Rough figures, taken from calculations and perturbed at random.

If approximate HSE is used for a substitutional P impurity (Ge or Si site) at the Ge-on-Si(111) interface (1.95×10¹⁴/cm²), the resulting energy at the substitutional site in the second Si atomic layer relative to the main interface site is 0.02 eV.
For the complex formed by a K interstitial defect and C incorporated on the O sublattice (Kᵢ–C_O) in alpha-quartz silica (P3₂21), we find the approximate r²SCAN acceptor ionization energy (0/-) to be about 3.23 eV.
At the approximate HSE level, the Eb (positive means attraction) for N_O⁻ + Si_Hf²⁻ ⇌ (N_O–Si_Hf)³⁻ for the complex formed by Si incorporated on the Hf sublattice and N incorporated on the O sublattice (SiHf–NO) in hafnium oxide (Pca2₁) (remark: some electrons of N_O–Si_Hf(-3) may be the host's own) is about -0.76 eV.
The valence band offset (PbFI relative to MoSe₂) obtained with approximate r2SCAN+rVV10 with HSE06 band edges for the 2D heterostructure MoSe₂/PbFI (remark: this method failed a lab check: barrier for holes) is about -1.4 eV.
Turning to diffusion of Al-site Si via Al vacancies in aluminum, the approximate r²SCAN highest solute-jump saddle-point energy Esp amounts to about 0.47 eV.
